These calculated values have been blurred a little, so none is exact.

For reference, the approximate HSE06 binding energy (neutral defects, positive = bound) for a vacancy of S next to a vacancy of W in 2H-WS2 (P63/mmc) is 2.18 eV.
For P-3m1 PtSe2(0001) on Pm-3m RbHgF3(100) (remark: this method failed a lab check: a barrier's change between two metals on one substrate), approximate r²SCAN+rVV10 with HSE06 band edges gives the p-SBH as 1.19 eV.
For hexagonal BeO(10-10) deposited on monoclinic PaOBr$_{3}$(001), the approximate r²SCAN+rVV10 work of interfacial separation is about 0.22 J/m2.
Based on approximate HSE06, the dopant segregation energy (interface minus Si bulk) for Cu (interstitial) at the boundary between the Si$_{0.5}$Ge$_{0.5}$ layer and the underlying Si(110) (impurity sheet density 1.19×10¹⁴ cm⁻²) (remark: the alloy is an ordered stand-in) is estimated at 0.0 eV.
With the approximate PBE0 functional, the (0/2−) charge transition level above the VBM for C on the N site paired with P on the Si site in sinoite (Si$_{2}$N$_{2}$O) works out to 6.14 eV.
Note on H migration by the interstitial mechanism in Al2O3 (C2/m, θ-phase, charge +1): energy barrier for migration along [0 1 0] with approximate r²SCAN is about 0.61 eV.
In the approximate r²SCAN (VASP, on a learned potential's structure, coarse mesh) description of the B-doped Mo Σ13(510) GB (interstitial site 1), the segregation energy per defect is -3.58 eV.
